Estimates, from a fitted model

Columns: ML-estimated static dielectric constant; ML-estimated forbidden gap [eV]
WDy2O6 18 3.82
ZnKP3O9 [P-6c2] 5.8 7.05
ZnK2O2 9 3.73
Y4Pd0.95Ba0.05O7 15 2.16
Sm3Cr3Bi4O15 34 1.87
HNO3 [P213] 4.3 4.74
NiRe2Ba4O12 18 2.19
CaCd(SiO3)2 8 5.71
CsNdTa2O7 [Pmc21] 46 3.90
TaCrNdO6 [Pnma] 30 2.41
YGdO3 20 5.80
Ca3PBO3 11 3.20
FePbI3Br 10 2.42
Dy2Mo3O12 10 3.49
TiYPO6 15 3.68
AgSrN 18 0.91